A fitted model's guesses for possibly hypothetical materials (not calculations):

When Hf3ZnC2 (I41/amd) is calculated with ML-r²SCAN, the states at Fermi level is 0.30 per eV per atom.